# Approximate values from a learned model for real and hypothetical materials (not calculations)

According to ML-r²SCAN+rVV10, non-crystalline Zr0.42Si0.39Al0.19O1.9 (remark: a learned potential made the glass) has a formation energy relative to the pure elements of -3.27 eV per atom.
At the ML-r²SCAN+rVV10 level, non-crystalline B0.41Si0.31Zr0.28O1.79 (remark: a learned potential made the glass) shows a formation energy relative to the pure elements of -2.97 eV per atom.
According to ML-r²SCAN+rVV10, amorphous Ti48Sn30Nb22 oxide (remark: a learned potential made the glass) has a formation energy relative to the pure elements of -2.77 eV per atom.
At the ML-r2SCAN meta-GGA level, a-Fe0.51Ti0.29Ir0.2 (remark: a learned potential made the glass) shows a formation energy relative to the pure elements of -0.20 eV per atom.
According to ML-r²SCAN+rVV10, amorphous Zn62S20Si18 oxide (remark: a learned potential made the glass) has a formation energy relative to the pure elements of -2.06 eV per atom.
At the ML-r²SCAN+rVV10 level, non-crystalline silicon boron zirconium aluminum oxynitride (Si0.56B0.34Zr0.06Al0.04O1.408N0.268) (remark: a learned potential made the glass) shows a formation energy relative to the pure elements of -2.53 eV per atom.
At the ML-r²SCAN+rVV10 level, non-crystalline In0.82P0.13Zn0.05O1.6 (remark: a learned potential made the glass) shows a formation energy relative to the pure elements of -1.92 eV per atom.
At the ML-r²SCAN+rVV10 level, non-crystalline Ge0.32Ta0.27Nb0.24Al0.17O2.17 (remark: a learned potential made the glass) shows a formation energy relative to the pure elements of -2.59 eV per atom.
According to ML-r²SCAN+rVV10, amorphous Al56Pb44 oxynitride with 50% N (remark: a learned potential made the glass) has a formation energy relative to the pure elements of -1.66 eV per atom.
At the ML-r²SCAN+rVV10 level, amorphous Nb83Hf17 oxide (remark: a learned potential made the glass) shows a formation energy relative to the pure elements of -2.98 eV per atom.
According to ML-r²SCAN+rVV10, non-crystalline Si0.56Te0.44 (remark: a learned potential made the glass) has a formation energy relative to the pure elements of 0.08 eV per atom.
At the ML-r²SCAN+rVV10 level, amorphous Hf52Zr28B10Al10 oxide (remark: a learned potential made the glass) shows a formation energy relative to the pure elements of -3.57 eV per atom.
At the ML-r2SCAN meta-GGA level, a-Co0.64Si0.17Ni0.14Mo0.05 (remark: a learned potential made the glass) shows a formation energy relative to the pure elements of -0.04 eV per atom.
According to ML-r2SCAN meta-GGA, a-Fe0.47B0.29Co0.18Ta0.06 (remark: a learned potential made the glass) has a formation energy relative to the pure elements of -0.04 eV per atom.
According to ML-r²SCAN+rVV10, non-crystalline Zn0.89Ga0.11O1.05 (remark: a learned potential made the glass) has a formation energy relative to the pure elements of -1.59 eV per atom.
According to ML-r²SCAN+rVV10, non-crystalline P-H (25 at.% H, balance P, ρ = 2.361 g/cm³) (remark: a learned potential made the glass) has a formation energy relative to the pure elements of 0.22 eV per atom.
According to ML-r²SCAN+rVV10, amorphous Cu62Pb31Nb7 oxide (remark: a learned potential made the glass) has a formation energy relative to the pure elements of -1.36 eV per atom.
At the ML-r²SCAN+rVV10 level, non-crystalline Sb0.53Se0.31Ge0.16 (remark: a learned potential made the glass) shows a formation energy relative to the pure elements of 0.00 eV per atom.
According to ML-r²SCAN+rVV10, non-crystalline Ti0.68P0.32O2.16 (remark: a learned potential made the glass) has a formation energy relative to the pure elements of -3.00 eV per atom.
At the ML-r²SCAN+rVV10 level, non-crystalline HfTeOx (Hf:Te = 78:22) (remark: a learned potential made the glass) shows a formation energy relative to the pure elements of -3.13 eV per atom.
At the ML-r²SCAN+rVV10 level, non-crystalline Ta0.62Ba0.26Hf0.12O2.05 (remark: a learned potential made the glass) shows a formation energy relative to the pure elements of -3.24 eV per atom.
At the ML-r²SCAN+rVV10 level, amorphous Ge15P60S25 (remark: a learned potential made the glass) shows a formation energy relative to the pure elements of -0.04 eV per atom.
At the ML-r²SCAN+rVV10 level, non-crystalline Te0.46Pb0.31As0.23 (remark: a learned potential made the glass) shows a formation energy relative to the pure elements of -0.10 eV per atom.
At the ML-r²SCAN+rVV10 level, amorphous Si84Mg13Sr3 oxide (remark: a learned potential made the glass) shows a formation energy relative to the pure elements of -2.98 eV per atom.